* Al$_2$Mg$_3$La in No. 65: ML-DFT-r2SCAN atomisation energy per atom 2.9 eV atom⁻¹
* CdLi$_2$Sb in No. 63: ML-DFT-r2SCAN atomisation energy per atom 2.1 eV atom⁻¹
* CdCa$_2$N$_2$ in No. 36: ML-r2SCAN+rVV10 atomisation energy per atom 3.8 eV atom⁻¹
* La$_2$Pd$_2$AsVO$_2$ in No. 160: ML-DFT-r2SCAN atomisation energy per atom 5.6 eV atom⁻¹
* YGa$_5$Sr$_4$O$_{12}$Te in No. 82: ML-DFT-r2SCAN atomisation energy per atom 5.3 eV atom⁻¹
* Gd2TiSiO7 in Fddd: ML-r2SCAN+rVV10 atomisation energy per atom 7.0 eV atom⁻¹
* NbFeZnSrO$_6$ in No. 9: ML-DFT-r2SCAN atomisation energy per atom 5.6 eV atom⁻¹
* Ag$_2$RuCa in No. 129: ML-r2SCAN+rVV10 atomisation energy per atom 3.8 eV atom⁻¹
* ReFe$_4$Hf$_5$ in No. 123: ML-DFT-r2SCAN atomisation energy per atom 6.0 eV atom⁻¹
* CuYBaSe$_2$Te in No. 63: ML-r2SCAN+rVV10 atomisation energy per atom 4.8 eV atom⁻¹
* ordered Sr$_2$Zr$_{1.8}$Ti$_{1.2}$Cu$_2$ in No. 42: ML-DFT-r2SCAN atomisation energy per atom 3.9 eV atom⁻¹
* ZnY$_3$N$_2$ in No. 123: ML-DFT-r2SCAN atomisation energy per atom 5.2 eV atom⁻¹